Estimates, from a fitted model

ML-estimated highest phonon frequency [cm⁻¹]
MnBiAsSe<sub>4</sub>: 240
Na<sub>4</sub>NiCo<sub>3</sub>W<sub>4</sub>O<sub>18</sub>: 900
PrFe<sub>3</sub>B<sub>4</sub>O<sub>12</sub>: 1300
Sr3Te2Se6O23: 880
Nb<sub>0.11</sub>W<sub>0.89</sub>O<sub>2.971</sub>: 1100
CuSn<sub>2</sub>Te<sub>2</sub>Se: 180
Pr<sub>0.98</sub>La<sub>0.02</sub>Mn<sub>2</sub>N<sub>5</sub>: 1200
LiPC<sub>2</sub>: 1700
YbSn<sub>2</sub>Au<sub>2</sub>: 170
AuAg(CN)<sub>2</sub>: 2200
Tl1.996Rb0.004O2: 460
SrTa<sub>5</sub>Si<sub>4</sub>: 440
Sr<sub>2</sub>Ag<sub>9</sub>HS<sub>3</sub>N<sub>2</sub>: 780
TiTeBr: 280
Ti<sub>0.97</sub>Zr<sub>0.03</sub>C<sub>0.95</sub>: 600
K2NaSc0.99Mo0.01F6: 520